Values estimated by a neural network for possibly hypothetical materials (not simulated directly)

Calculations on HfSe2(0001) (P-3m1) on a BaSnO3(110) (Pm-3m) substrate with ML-r²SCAN+rVV10 yield an interface dipole of 0.0 eV.

With ML-DFT (r2SCAN), we obtain for YScAl2 (P4/mmm) a Debye temperature of 402 K.